Rough figures, taken from calculations and perturbed at random

According to approximate HSE06, a single Li atom replacing Ga with one Sc atom in place of a host Ga atom as its nearest neighbour in wurtzite GaN in P63mc has an energy released by the reaction Li_Ga(-2) + Sc_Ga(0) → Li_Ga–Sc_Ga(-2) of 0.24 eV.